Estimates for ideal, clean interfaces

{"formula": "orthorhombic ScSi (010) grown on cubic InP (111)B", "xc": "ML-r2SCAN+rVV10", "remark": "this method failed a lab check: work of separation", "work of separation [J m-2]": 1.8}
{"formula": "cubic Ca (111) grown on hexagonal PbI2 (0001)", "xc": "ML-r2SCAN+rVV10", "remark": "this method failed a lab check: work of separation", "work of separation [J m-2]": 1}
{"formula": "cubic Laves phase NdMg2 (111) grown on cubic HoTe (100)", "xc": "ML-r2SCAN+rVV10", "work of separation [J m-2]": 1.3}
{"formula": "α-Ta (100) grown on monoclinic MoO2 (100)", "xc": "ML-r2SCAN+rVV10", "work of separation [J m-2]": 3.2}
{"formula": "P4/mbm Nb3Si2(100) on P4/mcc NbTe4(100)", "xc": "ML-r2SCAN+rVV10", "work of separation [J m-2]": 2.2}
{"formula": "orthorhombic Ni2Si (100) grown on t-HfO2 (001)", "xc": "ML-r2SCAN+rVV10", "remark": "this method failed a lab check: work of separation", "work of separation [J m-2]": 1.6}
{"formula": "Pb(111) on Mo-ended MoB2(0001) (rhombohedral MoB2 structure)", "xc": "ML-r2SCAN+rVV10", "remark": "this method has passed no lab check, and failed one on pairs that react", "work of separation [J m-2]": 2.5}
{"formula": "Fm-3m PbSe(110) on Cmce LaOS(201)", "xc": "ML-r2SCAN+rVV10", "work of separation [J m-2]": 0.7}
{"formula": "Pm-3m AuZn(110) on Pbcn FeAl3Si2(001)", "xc": "ML-r2SCAN+rVV10", "work of separation [J m-2]": 2.8}
{"formula": "orthorhombic Ge2ON2 (100) grown on γ-Ca2GeO4 (010)", "xc": "ML-r2SCAN+rVV10", "work of separation [J m-2]": 2.7}
{"formula": "cubic ZrRh3 (100) grown on tetragonal Ti3Ge (110)", "xc": "ML-r2SCAN+rVV10", "work of separation [J m-2]": 4.7}
{"formula": "face-centered cubic Pd (111) grown on trigonal ZrSe2 (0001)", "xc": "ML-r2SCAN+rVV10", "remark": "this method failed a lab check: work of separation", "work of separation [J m-2]": 1.4}
{"formula": "monoclinic MoO2 (010) grown on cubic LiZn (111)", "xc": "ML-r2SCAN+rVV10", "work of separation [J m-2]": 1.4}
{"formula": "fcc Cu (100) grown on cubic MgAu (100)", "xc": "ML-r2SCAN+rVV10", "work of separation [J m-2]": 2.6}
{"formula": "L21 Co2MnGe (110) grown on D019 Ti3Al (0001)", "xc": "ML-r2SCAN+rVV10", "work of separation [J m-2]": 4.6}
{"formula": "rhombohedral B6As (01-12) grown on tetragonal CsAgO (100)", "xc": "ML-r2SCAN+rVV10", "work of separation [J m-2]": 1.1}
{"formula": "hexagonal NiAs (10-10) grown on orthorhombic ZnGeN2 (010)", "xc": "ML-r2SCAN+rVV10", "remark": "this method failed a lab check: work of separation", "work of separation [J m-2]": 1.2}
{"formula": "interface between Al (111) and LaAlO3 (10−10)", "xc": "ML-r2SCAN+rVV10", "remark": "this method failed a lab check: a work of adhesion's change between two substrates", "work of separation [J m-2]": 1.1}
{"formula": "cubic HoTl (100) grown on cubic V3Si (110)", "xc": "ML-r2SCAN+rVV10", "work of separation [J m-2]": 3.6}
{"formula": "Na(110) on Mo2B(101) (CuAl2 structure)", "xc": "ML-r2SCAN+rVV10", "remark": "this method has passed no lab check, and failed one on pairs that react", "work of separation [J m-2]": 1.5}
{"formula": "cubic Laves phase LuIr2 (100) grown on NaCl-type KH (110)", "xc": "ML-r2SCAN+rVV10", "remark": "this method failed a lab check: work of separation", "work of separation [J m-2]": 1.7}
{"formula": "cubic Sc3InN (100) grown on rhombohedral Bi2GeTe4 (0001)", "xc": "ML-r2SCAN+rVV10", "remark": "this method failed a lab check: work of separation", "work of separation [J m-2]": 1.9}
{"formula": "Pm-3n V3Ge(100) on Fm-3m TbAs(100)", "xc": "ML-r2SCAN+rVV10", "work of separation [J m-2]": 2.2}
{"formula": "orthorhombic IrSi (101) grown on cubic C (111)", "xc": "ML-r2SCAN+rVV10", "remark": "this method failed a lab check: work of separation", "work of separation [J m-2]": 4.9}